Machine-learning estimates, not calculations

{"formula": "Pd(001) deposited on Si-terminated La2SiO5(010)", "xc": "ML-estimated r2SCAN+rVV10", "remark": "this method failed a lab check: a work of adhesion's change between two substrates", "ideal work of separation [J m-2]": 1}